{"compound": "Ti₀.₇₃Te₀.₂La₀.₀₇O₁.₉₆₅ glass", "method": "ML-r2SCAN+rVV10", "remark": "a learned potential made the glass", "volumetric mass density [g/cc]": 4.5}
{"compound": "Ta₀.₆₉Si₀.₂Al₀.₁₁O₂.₂₉ glass", "method": "ML-r2SCAN+rVV10", "remark": "a learned potential made the glass", "volumetric mass density [g/cc]": 6.1}
{"compound": "Sb₉Se₈₀Zr₁₁ glass", "method": "ML-r2SCAN+rVV10", "remark": "a learned potential made the glass", "volumetric mass density [g/cc]": 4.7}
{"compound": "amorphous Mg51Si43Ti6 oxide", "method": "ML-r2SCAN+rVV10", "remark": "a learned potential made the glass", "volumetric mass density [g/cc]": 2.9}
{"compound": "amorphous W37Ca39Ni24", "method": "ML-r2SCAN", "remark": "a learned potential made the glass", "volumetric mass density [g/cc]": 6.9}
{"compound": "amorphous Si60Mo28Sc12 oxide", "method": "ML-r2SCAN+rVV10", "remark": "a learned potential made the glass", "volumetric mass density [g/cc]": 3.2}
{"compound": "Si₀.₈₁Al₀.₁₉O₁.₉₀₅ glass", "method": "ML-r2SCAN+rVV10", "remark": "a learned potential made the glass", "volumetric mass density [g/cc]": 2.3}
{"compound": "Al₀.₇₄B₀.₁₅Zr₀.₁₁O₁.₅₅₅ glass", "method": "ML-r2SCAN+rVV10", "remark": "a learned potential made the glass", "volumetric mass density [g/cc]": 3.4}